# A fitted model's guesses for possibly hypothetical materials (not calculations)

Cmcm ZrSi2(021) on Fm-3m GeTe(100), fit 2
functional: ML-r²SCAN+rVV10 with HSE06 band edges
remark: this method failed a lab check
electron barrier: 0.4 eV